Estimated by a model fitted to DFT

ML-estimated r2SCAN+rVV10 run on Fd-3m zinc aluminate (110)/P31c germanium nitride (10-10) finished: work of separation = 2.9 J/m²
ML-estimated r2SCAN+rVV10 run on Fm-3m YB12(111) on Pmmn Cu3Al(100) finished: work of separation = 3.9 J/m²
ML-estimated r2SCAN+rVV10 run on P4/mmm SrNb₄O₆ (001)/Fm-3m calcium selenide (100) (remark: this method failed a lab check: work of separation) finished: work of separation = 1.5 J/m²
ML-estimated r2SCAN+rVV10 run on Pnma lanthanum chromite (001)/P6₃mc zinc oxide (11-20) finished: work of separation = 1.6 J/m²
ML-estimated r2SCAN+rVV10 run on I4/mcm Cr₅B₃ (101)/Pnnm chromium tetraboride (101) finished: work of separation = 4.7 J/m²
ML-estimated r2SCAN+rVV10 run on P-6m2 tungsten carbide (11-20)/Immm LiC (101) (remark: this method failed a lab check: work of separation) finished: work of separation = 1.8 J/m²
ML-estimated r2SCAN+rVV10 run on Fm-3m nickel disilicide (111)/P4/nmm indium bismuthide (001) finished: work of separation = 0.7 J/m²
ML-estimated r2SCAN+rVV10 run on P6₃/mmc manganese arsenide (10-10)/P6₃22 nickel nitride (11-21) finished: work of separation = 2.3 J/m²